Machine-learning estimates, not calculations

Within surrogate HSE06, Au on C's site next to P on C's site in 4H-SiC (P63mc) (remark: shallow levels aren't counted) is found to have a (1-/2-) charge transition level above the VBM of 2.66 eV.
Cr migration by the interstitial mechanism in Al2O3 (C2/m) (θ-phase, charge +1) was studied in ML-predicted r2SCAN, where its migration barrier equals 0.4 eV.
A defect pair of the Hf self-interstitial and substitutional Y on the Hf site in m-HfO2 was studied in ML-HSE06, where its complex binding energy ((Y_Hf-Hf_i)^• formed from Y_Hf′ + Hf_i^••, positive if bound) equals 0.79 eV.
A defect pair of an interstitial vanadium atom and an interstitial Co atom in diamond cubic Si (Fd-3m) was studied in ML-predicted HSE06, where its complex binding energy ((Co_i-vanadium_i)^•• formed from Co_i^• + vanadium_i^•, positive if bound) equals 0.06 eV.
Within surrogate HSE06, a defect pair of an interstitial Na atom and substitutional S on the O site in monoclinic ZrO2 (remark: shallow levels aren't counted) is found to have a (1+/0) charge transition level above the VBM of 4.97 eV.
Within estimated HSE06, C on N's site next to F on N's site in wurtzite GaN (P63mc) is found to have a complex binding energy ((C_N-F_N)′ formed from C_N′ + F_N^×, positive if bound) of 0.42 eV.
Within ML-predicted HSE06, As on In's site next to Si on O's site in bixbyite In2O3 (Ia-3) (remark: shallow levels aren't counted) is found to have a (1+/0) charge transition level below the CBM of 0.35 eV.
Within ML-HSE06, Li on Zr's site next to Sb on Hf's site in HfZrO4 (Pc) (an ordered alloy) is found to have a complex binding energy (Fermi level at the host's own trapped hole's level, positive if bound) of 0.14 eV.